Sn3Ir3S8O4 (P-3m1); ML-r²SCAN+rVV10; absorption cross section per unit volume of a small sphere in water from 400 to 700 nm: 5.5 μm²/μm³
Fe2Pd3Zn2 (C2/m); ML-r2SCAN; absorption cross section per unit volume of a small sphere in water from 400 to 700 nm: 17 μm²/μm³